- hexagonal Zn3PtBa2 (space group P63/mmc): ML-r²SCAN maximum plasma energy ħω_p 4.11 eV